Approximate values from a learned model for possibly hypothetical materials (not first-principles results)

With ML-r²SCAN with HSE06 band edges, we obtain for N substituting for O in VScO4 (space group I4_1/amd, no. 141) (remark: further charges may be stable) a transition level above valence band (0/-1) of 2.0 eV.
With ML-hybrid DFT (HSE06), we obtain for O substituting for S in MgCa4S5 (space group I4/mmm, no. 139) (remark: further charges may be stable) a transition level above valence band (0/-1) of 3.9 eV.
Calculations on Sb substituting for S in NdKS2 (space group R-3m, no. 166) with ML-hybrid DFT (HSE06) (remark: further charges may be stable; 4f levels left out) yield a transition level above valence band (0/-1) of 1.6 eV.
With ML-hybrid DFT (HSE06), we obtain for C substituting for O in Al2O3 (space group Pbcn, no. 60) (remark: further charges may be stable) a transition level above valence band (0/-1) of 3.6 eV.
Calculations on P on S's site in AgCd2GaS4 (space group I-42m) with ML-hybrid DFT (HSE06) (remark: further charges may be stable) yield a transition level above valence band (0/-1) of 1.0 eV.
Calculations on Ni substituting for F in ReK2Cl5F (space group I4mm, no. 107) with ML-hybrid DFT (HSE06) (remark: further charges may be stable) yield a transition level above valence band (0/-1) of 2.5 eV.
With ML-hybrid DFT (HSE06), we obtain for Ca vacancy in Cs4Ca7Cd3F24 (space group I4/m) (remark: further charges may be stable) a transition level above valence band (0/-1) of 1.2 eV.
With ML-DD-RSH-CAM, we obtain for Eu on Y's site in YAl7N8 (space group Cm) (remark: further charges may be stable) a transition level above valence band (0/-1) of 3.4 eV.
With ML-r²SCAN with HSE06 band edges, we obtain for a Sn-on-W antisite in W3SnO8 (space group Ia-3, no. 206) (remark: further charges may be stable) a transition level above valence band (0/-1) of 1.2 eV.
With ML-DD-RSH-CAM, we obtain for C substituting for As in AlBeCaSiAs (space group P3m1, no. 156) (remark: further charges may be stable) a transition level above valence band (0/-1) of 0.0 eV.
With ML-hybrid DFT (HSE06), we obtain for a Co-on-Ge antisite in Co2BaGe2O8 (space group P2_1/c, no. 14) (remark: further charges may be stable) a transition level above valence band (0/-1) of 1.6 eV.
Calculations on Zr substituting for Y in yttrium aluminium monoclinic (Al2Y4O9) with ML-hybrid DFT (HSE06) (remark: further charges may be stable) yield a transition level above valence band (0/-1) of 5.6 eV.
With ML-hybrid DFT (HSE06), we obtain for Li substituting for Ca in CaGe2O5 (space group P-1, no. 2) (remark: further charges may be stable) a transition level above valence band (0/-1) of 1.0 eV.
With ML-hybrid DFT (HSE06), we obtain for Pm substituting for Mo in MoTe2 (space group P6_3/mmc, no. 194) (remark: further charges may be stable; 4f levels left out) a transition level above valence band (0/-1) of 0.4 eV.
Calculations on N substituting for Se in SiSe2 (space group P-1, no. 2) with ML-r²SCAN+rVV10 with HSE06 band edges (remark: further charges may be stable) yield a transition level above valence band (0/-1) of 0.9 eV.
Calculations on interstitial O in Ca2Sn3O8 (space group C2/m) with ML-r²SCAN with HSE06 band edges (remark: further charges may be stable) yield a transition level above valence band (0/-1) of 3.2 eV.
Calculations on C substituting for As in orthorhombic ZnAs with ML-DD-RSH-CAM (remark: further charges may be stable) yield a transition level above valence band (0/-1) of 0.0 eV.
Calculations on Ni on In's site in Ag2InAlTe4 (space group I-4) with ML-r²SCAN+rVV10 with HSE06 band edges (remark: further charges may be stable) yield a transition level above valence band (0/-1) of 0.4 eV.
Calculations on F substituting for O in 1:2 ordered perovskite Nb2MgBa3O9 with ML-DD-RSH-CAM (remark: further charges may be stable) yield a transition level above valence band (0/-1) of 5.1 eV.
Calculations on S vacancy in BaTeS3 (space group Pna21) with ML-r²SCAN with HSE06 band edges (remark: further charges may be stable) yield a transition level above valence band (0/-1) of 1.6 eV.
With ML-DD-RSH-CAM, we obtain for a H interstitial defect in Nb3SBr7 (space group P3m1, no. 156) (remark: further charges may be stable) a transition level above valence band (0/-1) of 1.6 eV.
Calculations on C substituting for O in Li2MnI6O18 (space group P3, no. 143) with ML-hybrid DFT (HSE06) (remark: further charges may be stable) yield a transition level above valence band (0/-1) of 2.9 eV.
Calculations on N vacancy in C3N4 (space group P31c) with ML-DD-RSH-CAM (remark: further charges may be stable) yield a transition level above valence band (0/-1) of 4.5 eV.
With ML-r²SCAN+rVV10 with HSE06 band edges, we obtain for a Mg-on-vanadium antisite in VAl3Mg2S8 (space group R-3m, no. 166) (remark: further charges may be stable) a transition level above valence band (0/-1) of 0.9 eV.